{"compound": "Na2CaPbO4", "space_group": "P2/m, #10", "method": "ML-r²SCAN", "electronic permittivity by r2SCAN": 3.85}
{"compound": "BiGaO3", "space_group": "R3c, #161", "method": "ML-r²SCAN", "electronic permittivity": 5.58}
{"compound": "MgWO4", "space_group": "I4_1/amd, #141", "method": "ML-r²SCAN", "electronic permittivity by r2SCAN": 3.22}
{"compound": "TeS7", "space_group": "P21", "method": "ML-r2SCAN and r2SCAN+rVV10", "electronic permittivity": 5.73}
{"compound": "K8Sm2P4Pb2S19", "space_group": "P2_12_12_1, #19", "method": "ML-r2SCAN and r2SCAN+rVV10", "electronic permittivity": 4.50}
{"compound": "Ra2AmNbO6", "space_group": "Fm-3m, #225", "method": "ML-r²SCAN", "electronic permittivity": 5.31}
{"compound": "Zn3BeSe4", "space_group": "I-42m", "method": "ML-r²SCAN", "electronic permittivity": 6.22}
{"compound": "LaLu2ScTe6", "space_group": "Cmc2_1, #36", "method": "ML-r²SCAN", "electronic permittivity by r2SCAN": 8.8}
{"compound": "Ba4ZnTi5O15", "space_group": "P4/mmm", "method": "ML-r²SCAN", "electronic permittivity by r2SCAN": 6.01}
{"compound": "FeMoO4", "space_group": "Cmmm, #65", "method": "ML-HSE06", "electronic permittivity": 6.86}
{"compound": "Cd3SrSe4", "space_group": "P-43m, #215", "method": "ML-r²SCAN", "electronic permittivity by r2SCAN": 5.50}
{"compound": "PbLuFeTiO6", "space_group": "P2_1, #4", "method": "ML-HSE06, on the structure from r2SCAN", "electronic permittivity in HSE06": 5.77}